Within ML-r2SCAN+D3, non-crystalline Ge8Sb7Te85 (remark: a learned potential made the glass) is found to have a formation energy of 0.1 eV/atom.